| Formula | Symmetry | Case | Theory | Remark | Result |
|---|---|---|---|---|---|
| Fm-3m K2Se(110) on R-3m PtCoO2(01-12) | - | - | ML-r2SCAN+rVV10 | this method failed a lab check | W_sep 0.9 J/m^2 |
| InO4Y(110) surface | Cmcm, orthorhombic | from the bulk band edges | ML-r2SCAN+U | - | ionisation energy 6.1 eV |
| Ag2CdGeOS3 | C2, monoclinic | O-site Cl (Cl_{O}) | ML-DD-RSH-CAM | further charges may be stable | (-/0) defect level above the top of the valence band 1.9 eV |
| YVO4(100) [I41/amd]/Si2N2O(100) [Cmc21] interface | - | - | ML-r2SCAN+rVV10 with HSE06 band edges | - | valence band offset ΔEv (positive if lower in Si2N2O) -1.1 eV |
| LuO9V3 | P21/m, monoclinic | Lu diffusion via vacancies, ion charge: 3, path: the easiest | ML-r2SCAN on a learned potential's paths | - | diffusion barrier 2.5 eV |
| Si:H glass (29 at.% H, mass density 1.919 g cm⁻³) | - | - | ML-r2SCAN+rVV10 | a learned potential made the glass | Young's modulus 66 GPa |
| Ga2Mg2Se5 | P-3m1, trigonal | - | ML-r2SCAN and r2SCAN+rVV10 | - | static εr 11 |
| film of TiN(001) on Sr-terminated orthorhombic perovskite-structured SrHfO3(101) | - | - | ML-r2SCAN+rVV10 with HSE06 band edges | - | barrier height ΦBn 1.2 eV |
| K2Te(111) [Fm-3m]/Rb2S(110) [Fm-3m] interface | - | - | ML-r2SCAN+rVV10 with HSE06 band edges | - | valence band offset ΔEv (positive if lower in Rb2S) 0.1 eV |
| Si-Al-O-N glass (cation ratio Si:Al = 95:5, N/(N+O) = 0.36) | - | - | an ML model of a learned potential | - | ρ 2.6 g/cc |
| Ir(100) [Fm-3m]/BaMg2As2(0001) [P-3m1] Schottky contact | - | - | ML-r2SCAN+rVV10 with HSE06 band edges | this method failed a lab check | barrier height ΦBn 0.3 eV |
| C3KN3O4 | C2/m, monoclinic | O-site Cl (Cl_{O}) | ML-HSE06 | further charges may be stable | (0/+) defect level above the top of the valence band 0.4 eV |